Approximate values from a learned model for real and hypothetical materials (not simulated directly).

crystal  space group  system  method  remark  result
AgRhF4  C2/c  -  ML-r2SCAN meta-GGA  without LO-TO splitting  highest-frequency Γ mode without LO–TO splitting 547 cm^-1
monoclinic Th(SbO4)F  C2/m, monoclinic  300 K  ML-r2SCAN meta-GGA  -  phonon thermal conductivity of the isotopically pure crystal 3.4 W m⁻¹ K⁻¹
amorphous Si0.65Al0.3Y0.05O0.97N0.57  -  -  ML-HSE06 hybrid DFT  a learned potential made the glass  predicted band gap (tail states included) 4.51 eV
amorphous Si96B4 oxynitride with 18% N  -  -  ML-r2SCAN meta-GGA  a learned potential made the glass  total dielectric constant (electronic + ionic) 4.46
orthorhombic La-Sn-In compound LaSn3In2  Cmmm, orthorhombic  -  ML-r2SCAN meta-GGA  -  plasma frequency 5.11 eV
hexagonal Ti45CoAs5Pt28  P63/mcm, hexagonal  -  ML-r2SCAN meta-GGA  -  average linear thermal expansivity at T = 300 K 9.0 ppm/K
orthorhombic ordered In0.5Al0.5O  Pna21, orthorhombic  -  ML-r2SCAN meta-GGA  -  E_form -2.32 eV per atom
ScB2/3C-SiC(110)  -  -  ML-r2SCAN meta-GGA  -  interfacial energy 2.53 J/m2
amorphous (HfO2)0.833(ZrO2)0.125(Al2O3)0.042  -  -  ML-r2SCAN+rVV10  a learned potential made the glass  formation energy per atom (E_form) -3.69 eV per atom
monoclinic YAg4In3(SeO4)8  C2/m, monoclinic  -  ML-r2SCAN meta-GGA  -  G-modulus 18.4 GPa
TaN(100) contact to monolayer Bi2Se3  -  -  ML-r2SCAN+rVV10  -  unrelaxed separation energy per unit area 2.72 J/m2
orthorhombic calcium indium oxide (Ca3In4O9)  C2221, orthorhombic  -  ML-r2SCAN+rVV10  -  bulk modulus K 144 GPa
BaSr3Zn2  P4mm  -  ML-r2SCAN meta-GGA  -  E_form -0.13 eV per atom
monoclinic Na2Ba2PbAl4F20  P21/c, monoclinic  -  ML-r2SCAN meta-GGA  -  hole mass 19.6 m0
amorphous Si0.82Al0.13Hf0.05O1.029N0.604  -  -  an ML model of a learned potential  -  ρ 2.95 g/cc
tetragonal Zr3GeO8  I-42m, tetragonal  H at an interstitial site  an ML model of the study of a defect (r2SCAN, against HSE06's band edges)  further charges may be stable  E_form (mid-gap Fermi level, growth conditions favoring the defect) 1.13 eV
a-HfO2 covered by crystalline NbAlN2  -  -  ML-r2SCAN meta-GGA  a learned potential made the glass  unrelaxed interfacial separation energy per unit area 2.95 J/m2
orthorhombic LuSF  Pbca, orthorhombic  -  ML-r2SCAN and r2SCAN+rVV10  -  high-frequency dielectric constant 4.80
amorphous (SiO2)0.674(Y2O3)0.143(ZrO2)0.183  -  -  ML-r2SCAN+rVV10  a learned potential made the glass  E 86 GPa
monoclinic lanthanum gallium carbide (La6Ga2C)  P21/c, monoclinic  -  ML-r2SCAN meta-GGA  -  predicted band gap Eg 0.00 eV
BaZrO3/Ca0.5Pb0.5ZrO3 on SrSn0.25Ti0.75O3(001)  -  -  an ML model of a dielectric-dependent hybrid with spin–orbit coupling  this method failed a lab check  conduction-band offset (Ca0.5Pb0.5ZrO3 minus BaZrO3) 0.62 eV
triclinic potassium strontium selenide (K2SrSe2)  P1, triclinic  -  ML-HSE06 with spin-orbit coupling where it matters, over all directions  -  electron effective mass 0.34 m0
Nb4P3N  C2/m  -  ML-HSE06 hybrid DFT  -  predicted band gap Eg 0.00 eV
Al(001) on top of SnO(001)  -  -  ML-r2SCAN+rVV10  this method failed a lab check  ideal work of separation 0.67 J/m2